Machine-learning estimates (not calculations):

ML-HSE06 hybrid DFT gives Cr15KS24 [Pmm2, No. 25] a predicted band gap of 0.00 eV. ML-HSE06 hybrid DFT predicts that HfLa2Cs2Se6 [C2/m, No. 12] has a predicted band gap of 2.66 eV. ML-HSEsol predicts that In2ZnBaTe5 [Cmcm, No. 63] has a predicted band gap of 0.79 eV. ML-G0W0 with spin-orbit coupling predicts that GaSbSe3 [Pnma, No. 62] has a predicted band gap of 1.94 eV. ML-GW (G0W0 from r²SCAN) gives Cs2SnF6 [Fm-3m] a predicted band gap of 10.68 eV. ML-HSE06 hybrid DFT gives Na2BaGeO4 [I-42m] a predicted band gap of 5.30 eV. ML-HSE06 hybrid DFT predicts that UYBa2O6 [I4/m, No. 87] has a predicted band gap of 4.07 eV. ML-HSE06 hybrid DFT gives InZrSr3KSe7 [R-3, No. 148] a predicted band gap of 2.19 eV. ML-DD-r²SCANH predicts that PdSnFe2AlMg2 [P6_3/mmc, No. 194] has a predicted band gap of 0.24 eV. ML-DD-r²SCANH with spin-orbit coupling predicts that Ga2Ba2O5 [Pnma, No. 62] has a predicted band gap of 5.54 eV. ML-HSE06 hybrid DFT predicts that InAgLiLaAs2H2 [Pmna, No. 53] has a predicted band gap of 1.21 eV. ML-HSE06 hybrid DFT gives GaIn3O6 [Pnma, No. 62] a predicted band gap of 2.83 eV. ML-HSE06 hybrid DFT predicts that Re2Cd2BaO9 [R-3m, No. 166] has a predicted band gap of 0.81 eV. ML-DD-r²SCANH gives Cu6Na4Rb2Ge3P [Pmmn, No. 59] a predicted band gap of 0.53 eV. ML-HSE06 hybrid DFT gives Tc2Co2Fe5Y6C6 [R3m, No. 160] a predicted band gap of 0.00 eV. ML-HSE06 hybrid DFT predicts that BeZnS2 [Pca2_1, No. 29] has a predicted band gap of 4.46 eV.